# Neural-network predictions for possibly hypothetical materials

Q: What does ML-r²SCAN+rVV10 give for Te-Ge-P-Se glass (39 at.% Ge, 10 at.% P and 9 at.% Se, balance Te) (remark: a learned potential made the glass)?
A: The ρ is 5.1 g/cc.

Task: estimate the ML-r²SCAN+rVV10 result for non-crystalline Sn-P-As (11 at.% P and 8 at.% As, balance Sn) (remark: a learned potential made the glass).
Answer: ρ 5.8 g/cc

Task: estimate the ML-r²SCAN+rVV10 result for S-Te-Ag glass (16 at.% Te and 14 at.% Ag, balance S) (remark: a learned potential made the glass).
Answer: ρ 3.9 g/cc

Task: estimate the ML-r²SCAN+rVV10 result for amorphous Zn50Cu41Sn9 oxide (remark: a learned potential made the glass).
Answer: ρ 5.8 g/cc